CuGa$_{2}$O$_{3}$(OH) in P1 was studied in ML-r2SCANh, where its static relative permittivity equals 8.2.